Machine-learning estimates, not calculations

crystal, functional, remark, work of separation [J/m²]
Co2FeAl(111) on top of YZn(100), surrogate r2SCAN+rVV10, -, 3.9
Bi3Se4(0001) on top of niobium diantimonide (10-1), surrogate r2SCAN+rVV10, -, 0.3
molybdenum diselenide (0001) on top of AgYTe2(100), surrogate r2SCAN+rVV10, -, 0.21
potassium tetrachloropalladate(II) (001) on top of barium sulfide (100), surrogate r2SCAN+rVV10, -, 0.28
dinickel silicide (001) on top of tantalum nitride (11-20) [P-6m2], surrogate r2SCAN+rVV10, -, 4.2
P63/mmc V2AlC(0001) on R-3m B6P(0001), surrogate r2SCAN+rVV10, this method failed a lab check: work of separation, 5.42
ditantalum silicide (211) on top of titanium aluminide (001), surrogate r2SCAN+rVV10, -, 4.75
tin(IV) fluoride (001) on top of copper(I) bromide (110), surrogate r2SCAN+rVV10, -, 0.18
tantalum nitride (10-11) [P-6m2] on top of holmium monotelluride (100), surrogate r2SCAN+rVV10, -, 2.25
TmAu(110) on top of zinc telluride (110), surrogate r2SCAN+rVV10, this method failed a lab check: work of separation, 1.37
Ba2ZnN2(101) on top of CaIn2P2(0001), surrogate r2SCAN+rVV10, -, 1.02
Pm-3m FeRh(110) on P21212 Pd7Se4(010), surrogate r2SCAN+rVV10, -, 2.9
pentamolybdenum trisilicide (100) on top of sodium bifluoride (01-12), surrogate r2SCAN+rVV10, this method failed a lab check: work of separation, 0.81
Pm-3m LuMg(100) on I4/mmm Ba2ZrS4(001), surrogate r2SCAN+rVV10, this method failed a lab check: work of separation, 1.26
LiPd(10-10) on top of YPt3(110), surrogate r2SCAN+rVV10, -, 3.69
magnesium germanium nitride (010) on top of SiGe(110), surrogate r2SCAN+rVV10, -, 2.36